Cs4As3AuCl16 in P-3m1 by ML-r²SCAN → effective mass (holes) 1.40 mₑ
SrZn<sub>2</sub>MoN<sub>4</sub> in I-42d, tetragonal by ML-r²SCAN → effective mass (holes) 1.27 mₑ